Estimated by a model fitted to DFT

monoclinic zirconium dioxide in P21/c, No. 14, vacancy-assisted diffusion of substitutional Be on Zr sites, net charge -6 | estimated HSE06 | migration barrier: 1.86 eV